Q: What does ML-r2SCAN with HSE06's shift give for a-Ge–Nb–B–O–N (24.6 at.% Ge, 11 at.% Nb, 1.1 at.% B, 33.6 at.% O and 29.8 at.% N) (remark: a learned potential made the glass; this method failed a lab check)?
A: The estimated band gap energy by the Tauc method is 3.10 eV.

Task: estimate the ML-HSE06 result for Mo1 O4 Sr1 (space group I41/amd, No. 141) (remark: without LO-TO splitting).
Answer: highest-frequency Γ mode without LO–TO splitting 950 cm-1